## Th3Zn5 (#63), (110) face
ML-r2SCAN results
work function: 3.5 eV

## NaMgAs(001)/cubic ZnS(110) heterojunction
ML-r2SCAN+rVV10 with HSE06 band edges results
valence band offset (NaMgAs relative to ZnS): 2.5 eV

## junction between β-(AlxGa1−x)2O3 (x = 0.25) and β-AlInxGa1−xO3 (x = 0.5), coherently strained to (−201)-oriented β-Ga2O3
an ML model of a dielectric-dependent hybrid+SOC results
remark: this method failed a lab check
conduction band offset (β-AlIn0.5Ga0.5O3 relative to β-Al0.5Ga1.5O3): 0.0 eV

## CrRu4 (R-3m)
ML-r2SCAN results
shear modulus G: 166 GPa